Learned estimates of DFT results for materials that may not exist:

[ML-r²SCAN+rVV10 with HSE06 band edges] IrGe₄(0001)/bismuth oxychloride (001) Schottky contact (remark: this method failed a lab check): Schottky barrier to the conduction band = -0.27 eV
[ML-r²SCAN+rVV10 with HSE06 band edges] P63/mmc VP(10-10) on I-42m Cu2CdSiTe4(001) (remark: this method failed a lab check): Schottky barrier to the conduction band = 0.70 eV
[ML-r²SCAN+rVV10 with HSE06 band edges] niobium arsenide (001)/Ba₃TiS₅(001) Schottky contact (remark: this method failed a lab check): Schottky barrier to the conduction band = 0.48 eV
[ML-r²SCAN+rVV10 with HSE06 band edges] potassium(100)/cubic cadmium selenide (110) Schottky contact (remark: this method failed a lab check): Schottky barrier to the conduction band = -0.36 eV
[ML-r²SCAN+rVV10 with HSE06 band edges] iridium oxide (110)/Ba₂ZnSb₂(010) Schottky contact (remark: this method failed a lab check): Schottky barrier to the conduction band = 0.43 eV
[ML-r²SCAN+rVV10 with HSE06 band edges] Pd₂B(110)/GST(0001) Schottky contact (remark: this method failed a lab check): Schottky barrier to the conduction band = 0.07 eV
[ML-r²SCAN+rVV10 with HSE06 band edges] Ti₂AlN(0001)/strontium germanate (101̄) Schottky contact (remark: this method failed a lab check): Schottky barrier to the conduction band = 0.63 eV
[ML-r²SCAN+rVV10 with HSE06 band edges] aluminum(111)/SrIn₂P₂(0001) Schottky contact (remark: this method failed a lab check): Schottky barrier to the conduction band = 0.89 eV
[ML-r²SCAN+rVV10 with HSE06 band edges] HoHg(110)/Ba₂ZnBi₂(011) Schottky contact (remark: this method failed a lab check; 4f levels left out): Schottky barrier to the conduction band = 0.14 eV
[ML-r²SCAN+rVV10 with HSE06 band edges] TiTc(100)/HgCdTe₂(100) [zincblende (110)] Schottky contact (remark: this method failed a lab check): Schottky barrier to the conduction band = -0.37 eV
[ML-r²SCAN+rVV10 with HSE06 band edges] Nb₃Au(110)/gadolinium orthogallate (100) Schottky contact (remark: this method failed a lab check; 4f levels left out): Schottky barrier to the conduction band = 1.72 eV
[ML-r²SCAN+rVV10 with HSE06 band edges] platinum silicide (101)/triclinic HZO(001) [baddeleyite (001)] Schottky contact (remark: this method failed a lab check): Schottky barrier to the conduction band = 1.58 eV
[ML-r²SCAN+rVV10 with HSE06 band edges] ruthenium(101̄0)/InGaP₂(100) [zincblende (110)] Schottky contact (remark: this method failed a lab check): Schottky barrier to the conduction band = 0.72 eV
[ML-r²SCAN+rVV10 with HSE06 band edges] Pbcn Mo2C(101) on Fm-3m CaO(100) (remark: this method failed a lab check): Schottky barrier to the conduction band = 1.70 eV
[ML-r²SCAN+rVV10 with HSE06 band edges] Pmmn Cu3Sn(001) on F-43m BeSe(100) (remark: this method failed a lab check): Schottky barrier to the conduction band = 2.02 eV
[ML-r²SCAN+rVV10 with HSE06 band edges] niobium(110)/barium orthostannate (001) Schottky contact (remark: this method failed a lab check): Schottky barrier to the conduction band = 0.25 eV